Machine-learning estimates, not calculations

{"formula": "I4/mmm Gd2BiO2 (001)/P6_3/mmc MnSb (10-10) interface", "xc": "estimated r2SCAN+rVV10", "work of separation (WoS) [J/m²]": 1.88}
{"formula": "I4/mmm TiAl3 (001)/Cmc2_1 Rb2Se3 (010) interface", "xc": "estimated r2SCAN+rVV10", "remark": "this method failed a lab check: work of separation", "work of separation (WoS) [J/m²]": 1.45}
{"formula": "NiAl (110)/B-terminated NbB2 (0001) interface", "xc": "estimated r2SCAN+rVV10", "remark": "this method has passed no lab check, and failed one on pairs that react", "interfacial cleavage energy [J/m²]": 3.33}
{"formula": "R-3m Y2C(10-14) on Fm-3m NaF(100)", "xc": "estimated r2SCAN+rVV10", "remark": "this method failed a lab check: work of separation", "work of separation (WoS) [J/m²]": 0.52}